Machine-learning estimates, not calculations

crystal & functional & remark & work of separation [J/m²] \\
\hline
Pnma PtSi(100) on R-3m HgIn(01-12) & surrogate r2SCAN+rVV10 & - & 1.9 \\
Pnnm FeSe2(101) on C2/c BiVO4(010) & surrogate r2SCAN+rVV10 & - & 0.4 \\
Cu₃Al(100) grown on ZnTiO₃(0001) & surrogate r2SCAN+rVV10 & this method failed a lab check: work of separation & 1.3 \\
Y₂BiO₂(001) grown on TiRe(111) & surrogate r2SCAN+rVV10 & - & 2.9 \\